Bi4MoWO12 (C2/c); ML-r2SCAN meta-GGA; formation energy -1.8 eV/atom